crystal, symmetry, system, theory, remark, result
InAlF6(2-1-16), R-3, from the bulk band edges, ML-DFT-HSE06, -, VBM depth below vacuum 12.06 eV
IrCa3NaO6, P1, -, ML-r²SCANh, -, predicted band gap 1.14 eV
spinel MnNi2O4(310), -, -, ML-DFT-r2SCAN, -, γ_surf 1.65 J/m^2
LaGaTe2, Cmcm, (001) surface, ML-r²SCAN+rVV10, -, WF 3.75 eV
BaCuO2, Cc, -, ML-DFT-r2SCAN, -, ion-clamped dielectric constant (r²SCAN) 5.36
Sc7Cu8YS16(10-14), R-3m, -, ML-DFT-r2SCAN, -, γ_surf 0.54 J/m^2
CrCuP2S6, C2/c, Li_P, ML-r²SCAN with HSE06 band edges, further charges may be stable, trap level Et − Ev (-/0) 0.78 eV
InPrO3, Pnma, -, ML-r²SCAN and r²SCAN+rVV10, -, clamped-ion dielectric permittivity ε(∞) 4.42
PtS5, P2/m, -, ML-DFT-HSE06, -, predicted band gap 1.05 eV
melt-quenched amorphous GeSbTeSe (atomic ratio Ge:Sb:Te:Se = 20:48:16:16), -, -, ML-r²SCAN+rVV10, a learned potential made the glass, mass density 5.71 g/cm³
Zn2SrBaB4O10, P-1, -, ML-DFT-HSE06, -, predicted band gap 5.67 eV
hexagonal GaN(10-10)/rhombohedral HgIn(11-20) interface, -, -, ML-r²SCAN+rVV10, this method failed a lab check, work of separation 1.36 J/m^2
Ba4PtTi2O10, Cmce, "interstitial H, in the growth that favours it most", ML-r²SCAN with HSE06 band edges, further charges may be stable, defect formation enthalpy with the Fermi energy at midgap 0.94 eV
Ce3La2N6, R-3, -, "ML-r²SCAN, quasi-harmonic to first order", -, mean linear thermal expansion coefficient at 300 K from r2SCAN 8.9 10⁻⁶/K
La3VO8H3, P2_1/m, -, ML-DFT-HSE06, -, clamped-ion dielectric permittivity ε(∞) 3.63
melt-quenched amorphous Hf22Te11.3O66.7, -, -, ML-r²SCAN with HSE06's shift, a learned potential made the glass; this method failed a lab check, predicted optical gap E_opt from Tauc extrapolation 4.04 eV